Machine-learning estimates, not calculations

| Formula | Method | Remark | Work of separation [J/m^2] |
|---|---|---|---|
| diiron boride (001)/zirconium dodecaboride (100) interface | ML-r2SCAN+rVV10 | - | 4.9 |
| I4/m Hf5Te4(110) on I4/mcm Ba3SiO5(001) | ML-r2SCAN+rVV10 | this method failed a lab check: work of separation | 1.3 |
| P42/mmc PtS(001) on C2/c BiVO4(010) | ML-r2SCAN+rVV10 | - | 0.4 |
| Pm-3m LaPb3(111) on I4/mmm ZrH2(101) | ML-r2SCAN+rVV10 | - | 1.4 |
| Ba2ZnO3(001)/thallium bromide (100) interface | ML-r2SCAN+rVV10 | - | 0.6 |
| sodium lutetium sulfide (10-14)/NaTmS2(10-14) interface | ML-r2SCAN+rVV10 | - | 1.3 |
| TiRe(110)/nickel nitride (10-11) interface | ML-r2SCAN+rVV10 | - | 4.8 |
| NiMnSb(100)/hexagonal silicon nitride (10-10) interface | ML-r2SCAN+rVV10 | this method failed a lab check: work of separation | 2.3 |
| titanium aluminide (001)/strontium hafnate (001) interface | ML-r2SCAN+rVV10 | this method failed a lab check: work of separation | 2.3 |
| Co2AlSi2(0001)/VNi3(001) interface | ML-r2SCAN+rVV10 | - | 4.6 |
| Pm-3m YPt3(111) on P6222 NbGe2(0001) | ML-r2SCAN+rVV10 | - | 3.4 |
| magnesium hydride (100)/CsAgO(110) interface | ML-r2SCAN+rVV10 | - | 0.3 |
| Mo3Ge(100)/barium orthoplumbate (001) interface | ML-r2SCAN+rVV10 | this method failed a lab check: work of separation | 2.5 |
| cubic zirconia(110)/Lu2WO6(001) interface | ML-r2SCAN+rVV10 | - | 3.2 |
| cadmium tin arsenide (110)/thorium diselenide (101) interface | ML-r2SCAN+rVV10 | - | 0.6 |
| SrSn2As2(0001)/yttrium niobate (010) interface | ML-r2SCAN+rVV10 | this method failed a lab check: work of separation | 0.3 |